A fitted model's guesses (not calculations):

* ZnIrY (space group Pnma): ML-r²SCAN shear modulus 37 GPa
* Y26Si27 (space group Fm-3m): ML-r²SCAN shear modulus 59 GPa